Properties predicted by machine learning (not first-principles results)

ML-r²SCAN+rVV10 run on barium carbonate (100)/tin selenide (100) [Pnma] interface finished: interface dipole = -0.30 eV
ML-r²SCAN+rVV10 run on Pbca HfO2(010) on P4/nmm LaOF(101) finished: interface dipole = 1.36 eV